Within ML-r²SCAN+rVV10, amorphous Mo95La5 oxynitride with 46% N (remark: a learned potential made the glass) is found to have a density of 5.78 g/cm³.

Within ML-HSE, C8H9N5O2S(001) (P-1) (from the bulk band edges) is found to have an ionization energy of 6.28 eV.

ZnGe2N3 (Imm2) was studied in ML-r²SCAN, where its energy of formation equals -0.10 eV/atom.

Within ML-r²SCAN+rVV10, melt-quenched amorphous ZrSiYOx (Zr:Si:Y = 54:28:18) (remark: a learned potential made the glass) is found to have a Young's modulus of 112 GPa.

an In(110)/Ta3S2(010) junction was studied in ML-r²SCAN+rVV10 (remark: this method failed a lab check), where its work of separation equals 0.52 J/m².

A dilute Al solute in bcc calcium was studied in ML-r²SCAN, where its heat of solution from its element equals 0.03 eV.

Within ML-r²SCAN+rVV10, a SnO2(100)/TbVO4(100) junction (remark: this method failed a lab check) is found to have a work of separation of 1.34 J/m².

In2MgSr (P4/mmm) was studied in ML-r²SCAN, where its plasma frequency equals 6.02 eV.